Predictions of a model fitted to DFT for possibly hypothetical materials (not simulated directly)

RuSb2(110) with an AlGaN2(100) [wurtzite (11-20)] overlayer
functional: ML-r2SCAN+rVV10
remark: this method failed a lab check
interface separation energy: 1.03 J/m2

crystalline TiMoN2 deposited on a-HfO2
functional: ML-r²SCAN
remark: a learned potential made the glass; this method failed a lab check
effective work function: 3.82 eV

AgVTeO6 (space group P-31c, trigonal)
functional: ML-r2SCAN+U
predicted energy gap: 0.24 eV

trigonal SiO2(01-11) with a CaTiO3(001) overlayer
functional: ML-r2SCAN+rVV10
remark: this method failed a lab check
interface separation energy: 1.97 J/m2